TaAl4Co2Pd5 intermetallic in Immm, #71; ML-r²SCAN; sound velocity vT (shear mode): 2.66 km s⁻¹
barium lutetium platinum oxide (BaLu2PtO5) in P4/mbm, #127; ML-HSE; n_max − n_min: 0.080
SrPrMgRuO6 in Pc, #7; ML-r2SCAN+rVV10; mean sound velocity vm: 3.99 km s⁻¹
barium strontium beryllium oxide (BaSr2Be9O12) in Pmc21, #26; ML-r²SCAN; estimated min. direct gap: 5.28 eV